These calculated values have been blurred a little, so none is exact

| formula | symmetry | system | functional | remark | result |
|---|---|---|---|---|---|
| θ-Al2O3 | C2/m | interstitial potassium diffusion, charge state +1 | approximate DFT (r2SCAN) | - | Em along [0 1 0] 0.62 eV |
| garnet Al5O12Y3 | Ia-3d | interstitial vanadium diffusion, charge state +4, unpaired electrons: 1 | approximate hybrid DFT (HSE06) | In r2SCAN a form with the displaced host atom further from the guest, or the host further rearranged, lies up to 0.2 eV below the lowest compact form | Em (3D) 0.97 eV |